Estimated by a model fitted to DFT

Interstitial N (N_i) diffusion in HfO2 [P2_1/c] (monoclinic, q=+3) was studied in ML-r²SCAN, where its migration barrier equals 1.9 eV.